To the reader: each result here is what a machine-learned model estimates the named functional would give, not a calculation or measurement. Some random noise has been added.

Entry for the Cd_Si substitutional defect and an interstitial Mo atom in adjacent positions in the Si lattice: ML-estimated HSE06 association energy (energy released on pairing, with all species neutral) = 2.0 eV.
Here the interstitial trapping energy (energy before capture minus energy after, neutral charge states throughout) for Co at an interstitial site trapped by a dopant-vacancy complex of composition Mg2V in Ge is given by ML-estimated HSE06 as 1.9 eV.
For one C atom in an interstitial position next to interstitial F in Ge (Fd-3m), ML-estimated HSE06 gives the defect-pair binding energy (all species neutral, positive for attraction) as 1.7 eV.
Evaluating the binding energy (cost of moving the two defects far apart, all species neutral) for a single B atom replacing Si and P at a site normally held by Ge in adjacent positions in the SiGe, ordered as zinc blende (the real alloy is random) lattice with ML-estimated HSE06 gives 1.21 eV.
The incremental interstitial binding energy obtained with ML-estimated HSE06 for the dopant-decorated vacancy NV in germanium with a single Hf interstitial attached (remark: all defects neutral) is 4.9 eV.
In the case of the Ta_i defect and the Sn_Si substitutional defect side by side in Si, the binding energy (neutral pair relative to its separate neutral parts, positive if bound) from ML-estimated HSE06 is 0.16 eV.
The table lists the ML-estimated HSE06 neutral-pair binding energy (positive when the pair is more stable than its separate neutral parts) for the 1NN complex of interstitial Ni with the Bi_Si substitutional defect in SiGe (F-43m) as 0.57 eV.
For the defect binding energy (pair and separate parts all uncharged, positive means bound) of a single H atom replacing Si next to As on the Ge sublattice in SiGe, ordered as zinc blende (the real alloy is random), ML-estimated HSE06 yields 2.1 eV.
When the Si2V complex in germanium after capturing the Cr_i defect is treated with ML-estimated HSE06, the trap binding energy (last interstitial only, all species neutral, positive if trapped) is about 3.9 eV.
For the defect binding energy (pair and separate parts all uncharged, positive means bound) of the nearest-neighbour configuration of one Mo atom in an interstitial position and one La atom in place of a host Si atom in Si, ML-estimated HSE06 yields 2.6 eV.
When B on the Si sublattice and the C interstitial on neighbouring sites in SiGe is treated with ML-estimated HSE06, the association energy (energy released on pairing, with all species neutral) is 1.9 eV.
